Estimated by a model fitted to DFT

{"formula": "tetragonal NbAs (101) with a hexagonal Dy (0001) overlayer", "xc": "ML-predicted r2SCAN+rVV10", "work of separation (WoS) [J/m²]": 3.62}
{"formula": "fcc Pb (111) with a D03 LaMg3 (110) overlayer", "xc": "ML-predicted r2SCAN+rVV10", "work of separation (WoS) [J/m²]": 1.46}
{"formula": "La (111) on Zr-terminated SrZrO3 (101) (orthorhombic perovskite structure)", "xc": "ML-predicted r2SCAN+rVV10", "remark": "this method failed a lab check: a work of adhesion's change between two substrates", "interfacial cleavage energy [J/m²]": 1.71}
{"formula": "TiN (001) on Si3N4 (10−10) (β-silicon nitride structure)", "xc": "ML-predicted r2SCAN+rVV10", "remark": "this method failed its lab check", "interfacial cleavage energy [J/m²]": 1.32}
{"formula": "tetragonal BaZrN2 (001) with an orthorhombic PdGe (011) overlayer", "xc": "ML-predicted r2SCAN+rVV10", "remark": "this method failed a lab check: work of separation", "work of separation (WoS) [J/m²]": 0.98}
{"formula": "rutile CoF2 (100) with a bcc Ta (100) overlayer", "xc": "ML-predicted r2SCAN+rVV10", "remark": "this method failed a lab check: work of separation", "work of separation (WoS) [J/m²]": 2.4}
{"formula": "tetragonal Ta5Si3 (101) with a tetragonal Mo5Si3 (101) overlayer", "xc": "ML-predicted r2SCAN+rVV10", "work of separation (WoS) [J/m²]": 5.93}
{"formula": "orthorhombic Bi2GeO5 (110) with a rhombohedral KBrO3 (11-20) overlayer", "xc": "ML-predicted r2SCAN+rVV10", "work of separation (WoS) [J/m²]": 0.42}
{"formula": "hexagonal LiO (0001) with a hexagonal Ti2InN (0001) overlayer", "xc": "ML-predicted r2SCAN+rVV10", "remark": "this method failed a lab check: work of separation", "work of separation (WoS) [J/m²]": 11.14}
{"formula": "rhombohedral BaGeF6 (10-10) with a tetragonal AgTaF6 (001) overlayer", "xc": "ML-predicted r2SCAN+rVV10", "work of separation (WoS) [J/m²]": 0.32}
{"formula": "I41/amd Zr9S2(101) on P42/mnm MoO2(100)", "xc": "ML-predicted r2SCAN+rVV10", "work of separation (WoS) [J/m²]": 3.41}
{"formula": "tetragonal TeO2 (101) with a rhombohedral Ga2O3 (0001) overlayer", "xc": "ML-predicted r2SCAN+rVV10", "work of separation (WoS) [J/m²]": 1.16}
{"formula": "monoclinic As2Te3 (100) with a hexagonal Pm (0001) overlayer", "xc": "ML-predicted r2SCAN+rVV10", "remark": "this method failed a lab check: work of separation", "work of separation (WoS) [J/m²]": 2.41}
{"formula": "Ca (111) on Li2O (111) (antifluorite structure)", "xc": "ML-predicted r2SCAN+rVV10", "remark": "this method failed a lab check: a work of adhesion's change between two substrates", "interfacial cleavage energy [J/m²]": 0.36}
{"formula": "R-3m RbTbSe2(11-20) on R3m Sb2TeSe2(0001)", "xc": "ML-predicted r2SCAN+rVV10", "work of separation (WoS) [J/m²]": 0.34}
{"formula": "TiN (001) on ZrO2 (001) (tetragonal zirconia structure)", "xc": "ML-predicted r2SCAN+rVV10", "remark": "this method failed a lab check: a work of adhesion's change between two substrates", "interfacial cleavage energy [J/m²]": 1.02}